cubic Ir [Fm-3m], V in dilute solid solution | ML-DFT-r2SCAN | enthalpy of dissolution of the solute from its elemental form: -2.01 eV
Pd (001)/Mg-terminated cubic perovskite-type KMgF<sub>3</sub> (001) interface | ML-r²SCAN+rVV10 with HSE06 band edges | Schottky barrier to the conduction band: 5.11 eV
amorphous Pr<sub>0.9</sub>Nb<sub>0.1</sub>O<sub>1.6</sub>/GaN | ML-r²SCAN with hybrid band edges (remark: a learned potential made the glass; this method failed a lab check; 4f levels left out) | conduction-band offset ΔE<sub>c</sub> (Pr<sub>0.9</sub>Nb<sub>0.1</sub>O<sub>1.6</sub> relative to GaN): 1.55 eV
Pm-3m MgAg(111) on Fm-3m MgO(100) | ML-r²SCAN+rVV10 (remark: this method failed a lab check) | work of interfacial separation: 0.72 J/m^2
amorphous Sb40Ge22Ti38 | ML-r²SCAN+rVV10 (remark: a learned potential made the glass) | density ρ: 5.91 g cm⁻³
VRh2Ir [Ama2] | ML-DFT-r2SCAN | rigidity modulus: 167 GPa
platinum-tin-gold-boron glass (29 at.% Pt, 23 at.% Sn, 13 at.% Au and 35 at.% B) | ML-DFT-r2SCAN (remark: a learned potential made the glass) | density ρ: 11.52 g cm⁻³
tetragonal Nb<sub>4</sub>O<sub>5</sub> (101)/orthorhombic GeS (001), lattice match 3 | ML-r²SCAN+rVV10 (remark: this method failed a lab check) | work of interfacial separation: 1.43 J/m^2
tetragonal AgMg<sub>2</sub>BiSe<sub>4</sub> [I-42m], v<sub>Mg</sub> | ML-DFT-HSE06 (remark: further charges may be stable) | transition level ε(0/−1) measured from the VBM: 0.46 eV
tetragonal Pt<sub>2</sub>AuZn<sub>5</sub> [I4/mmm] | ML-DFT-r2SCAN | estimated bandgap energy: 0.00 eV
rhombohedral Rb<sub>4</sub>IrO<sub>6</sub> [R-3c] | ML-DFT-HSE06 | estimated bandgap energy: 1.19 eV
ZrNiNb3 [Cmcm] | ML-DFT-r2SCAN | E<sub>f</sub>: -0.08 eV atom⁻¹
monoclinic YCrNbO<sub>7</sub> [P2/c] | ML-r²SCAN and r²SCAN+rVV10 | low-frequency dielectric constant: 13.5
body-centered tetragonal In (101)/NiAs-type RhTe (10-10) | ML-r²SCAN+rVV10 (remark: this method failed a lab check) | work of interfacial separation: 1.19 J/m^2
Al0.75Ga0.25As0.25Sb0.75/InAs on InP(001) | ML-HSE06 with spin–orbit coupling (remark: this method failed a lab check) | valence band discontinuity ΔE<sub>v</sub> (positive if higher in Al<sub>0.75</sub>Ga<sub>0.25</sub>As<sub>0.25</sub>Sb<sub>0.75</sub>): 0.22 eV
tetragonal Lu<sub>2</sub>Hg [I4/mcm] | ML-PBEsol with spin–orbit coupling | ρ(300 K): 63 micro-ohm cm
trigonal Ti<sub>4</sub>SiN<sub>3</sub> [P-3m1], (0001) face | ML-DFT-r2SCAN | surface energy σ: 2.52 J/m^2
monoclinic PuThMn<sub>2</sub>Ge<sub>2</sub>O<sub>12</sub> [Cm] | ML-DFT-r2SCAN | optical dielectric constant calculated with r2SCAN: 5.82
triclinic Li<sub>4</sub>FeN<sub>2</sub> [P-1] | ML-DFT-r2SCAN (remark: without LO-TO splitting) | top zone-centre optical mode: 819 cm⁻¹
niobium-boron-nitrogen glass (5 at.% Nb, 15 at.% B and 80 at.% N) | ML-DFT-r2SCAN (remark: a learned potential made the glass) | formation energy: -0.55 eV atom⁻¹
zircon-type ZrSiO<sub>4</sub> (110) deposited on cubic C (100) | ML-r²SCAN+rVV10 with HSE06 band edges | valence band discontinuity ΔE<sub>v</sub> (positive if higher in ZrSiO<sub>4</sub>): -3.47 eV
(Si<sub>0.69</sub>Hf<sub>0.31</sub>)O<sub>2</sub> glass | ML-DFT-r2SCAN (remark: a learned potential made the glass) | zero-frequency dielectric constant: 6.45
B impurity in Al at T = 650 K | ML-DFT-r2SCAN | grain-boundary segregation free energy ΔG<sub>seg</sub>: -0.80 eV
triclinic SrH(OH) [P-1] | ML-DFT-r2SCAN | optical dielectric constant calculated with r2SCAN: 2.97